According to ML-r²SCAN+U, ScCrNi2O8 (scandium chromium nickel oxide) in P3 has a B_0 of 146 GPa. At the ML-DFT (r2SCAN) level, non-crystalline Si0.91Ti0.09O1.263N0.491 (remark: a learned potential made the glass) shows a formation energy of -2.32 eV per atom. At the ML-r²SCAN with HSE06 band edges level, VIr3 on ZnO(0001) (remark: this method failed a lab check) shows a Schottky barrier to the conduction band of -0.48 eV. At the ML model of a dielectric-dependent hybrid + spin-orbit coupling level, the interface of AgSbO3 with LaGa0.5Sc0.5O3 on AgTaO3(001) (remark: this method failed a lab check) shows a valence band offset of AgSbO3 with respect to LaGa0.5Sc0.5O3 of 0.65 eV. At the ML-r²SCAN+rVV10 level, a film of Cu(110) on AgAlSe2(101), fit 3 (remark: this method failed a lab check) shows a work per unit area to separate the interface into two free surfaces of 1.49 J/m². At the ML-DFT (r2SCAN) level, Pd6Cu5Ag intermetallic in Cmmm shows an estimated VBM–CBM gap of 0.00 eV. According to an ML model of a dielectric-dependent hybrid + spin-orbit coupling, the interface of β-Al0.25In0.25Ga1.5O3 with β-Al0.75In0.5Ga0.75O3 on β-Al1.25In0.25Ga0.5O3(010) (remark: this method failed a lab check) has a valence band offset of β-Al0.25In0.25Ga1.5O3 with respect to β-Al0.75In0.5Ga0.75O3 of -0.04 eV. According to ML-r²SCAN+U, AlAsWO6 in P-31c has a B_0 of 180 GPa. According to ML-HSEsol, Ga2HgAs3H3Te in Cmc21 has a ΔH_f of -0.16 eV per atom. According to ML-PBEsol + spin-orbit coupling, V3Ni6Mo2Rh intermetallic in C2/m has an electrical resistivity at 300 K of 50 μΩ-cm. At the ML-r²SCAN+rVV10 with HSE06 band edges level, Cu(100)/InAs(110) (remark: this method failed a lab check) shows a Schottky barrier to the conduction band of -0.37 eV. At the ML-DFT (r2SCAN) level, Ir2Si2O7 in C2/m shows a G-modulus of 79 GPa. At the ML-DFT (r2SCAN) level, K2GeOS2 in Cmc21 shows a B_0 of 24.2 GPa. At the ML-DFT (r2SCAN) level, SrMg10Zn2Ag intermetallic in Cc shows a B_0 of 43.0 GPa. According to ML-DFT (r2SCAN), Ti4Cd2N (titanium cadmium nitride) in Fd-3m has an estimated VBM–CBM gap of 0.00 eV. At the ML-r²SCAN+rVV10 level, Al2GeSe in I-42d shows an average linear thermal expansion coefficient at 300 K of 6.2 ×10⁻⁶ K⁻¹.